| crystal | space group | case | functional | defect formation energy E_form of a closely spaced antisite pair [eV] |
|---|---|---|---|---|
| HgSbP | P3m1, trigonal | single Hg ↔ P site swap, charge: 0 | ML-r2SCAN+rVV10 | 0.62 |
| Pd5Te4 | C2/m, monoclinic | single Pd ↔ Te site swap, charge: 0 | ML-r2SCAN | 1.96 |
| MnP3O9 | Cc, monoclinic | single P ↔ Mn site swap, charge: 0 | ML-r2SCAN+U | 2.78 |
| tsumoite (BiTe) | - | single Bi ↔ Te site swap, charge: 0 | ML-r2SCAN+rVV10 | 0.11 |
| SnCu3Ir4O12 | Im-3 | Cu and Ir on each other's sites, charge: 0 | ML-r2SCAN | 1.06 |
| La2Ti3Fe4 | I4/mmm, tetragonal | single Fe ↔ Ti site swap, charge: 0 | ML-r2SCAN | 0.70 |
| SnSeTe | P63mc | Te and Se on each other's sites, charge: 0 | ML-r2SCAN+rVV10 | 0.08 |
| Sm2SiO5 | C2/c, monoclinic | single Sm ↔ Si site swap, charge: 0 | ML-r2SCAN | 5.02 |
| Ba5Bi3 | I4/m | Bi and Ba on each other's sites, charge: 0 | ML-r2SCAN+rVV10 | 4.18 |
| Ba2LaReO6 | P21, monoclinic | single Re ↔ Ba site swap, charge: 0 | ML-r2SCAN+U | 5.30 |
| Cu2Ge3O8 | P4332, cubic | single Ge ↔ Cu site swap, charge: 0 | ML-r2SCAN | 2.44 |
| CdZn3Te4 | P-43m | Cd and Zn on each other's sites, charge: 0 | ML-r2SCAN | -0.07 |
| Nb5Si3 | I4/mcm | Nb and Si on each other's sites, charge: 0 | ML-r2SCAN | 4.06 |
| Mg3WO6 | R3, rhombohedral | single Mg ↔ W site swap, charge: 0 | ML-r2SCAN | 3.35 |
| MnGa6 | Cmcm, orthorhombic | single Ga ↔ Mn site swap, charge: 0 | ML-r2SCAN | 1.32 |
| CaZnTi2O6 | P42mc, tetragonal | single Ti ↔ Zn site swap, charge: 0 | ML-r2SCAN | 0.23 |